{"compound": "largely disordered CdAl/HfO2 gate stack", "method": "ML-r²SCAN", "remark": "a learned potential made the glass", "ideal work of separation with unrelaxed surfaces [J/m^2]": 1.8}